Crystal; Functional; Remark; E_form [eV atom⁻¹]
Ta0.6Y0.4O2.1 glass; ML-r²SCAN; a learned potential made the glass; -3.17
amorphous Ta76Sb24 oxynitride with 20% N; ML-r²SCAN; a learned potential made the glass; -2.25
Te0.68Ge0.16Si0.16 glass; ML-r2SCAN+D3; a learned potential made the glass; 0.05
Ge0.34Se0.28Te0.26Si0.12 glass; ML-r2SCAN+D3; a learned potential made the glass; -0.07